Surrogate-model predictions

| formula | method | remark | interface separation energy [J m⁻²] |
|---|---|---|---|
| LaMg2(100) (Fd-3m) deposited on GaS(0001) (P6_3/mmc) | estimated r2SCAN+rVV10 | this method failed a lab check: work of separation | 0.6 |
| Ni2In3(0001) (P-3m1) deposited on OsSb2(010) (Pnnm) | estimated r2SCAN+rVV10 | this method failed a lab check: work of separation | 1.7 |
| I4/mmm La2O2Te(101) on R-3m RbLuSe2(0001) | estimated r2SCAN+rVV10 | - | 0.8 |
| LaBr3(10-10) (P6_3/m) deposited on SiC2N4(111) (Pn-3m) | estimated r2SCAN+rVV10 | - | 0.6 |